compound & space group & theory & longitudinal sound speed [km/s] \\
\hline
La4H3Se3F3 & P-421c & ML-DFT-r2SCAN & 4.66 \\
TaNbAl2Zn11Ga11 & I4mm & ML-DFT-r2SCAN & 4.59 \\
Sr2Cd2Ga3 & C2/m & ML-DFT-r2SCAN & 3.65 \\
Hf3CoSi & C2/m & ML-DFT-r2SCAN & 4.46 \\